ML-r²SCAN gives Zr9In25W6 [P-421m] an intensity reflection coefficient at 450 nm of 54.9 %.
ML-r²SCAN predicts that Y2AuCo3 [P21/m] has an intensity reflection coefficient at 450 nm of 52.9 %.